At the ML-r2SCAN shifted to the HSE06 gap level, Na2La2Ti3O10 (I4/mmm) shows an onset of direct absorption at 1 per μm of 4.3 eV.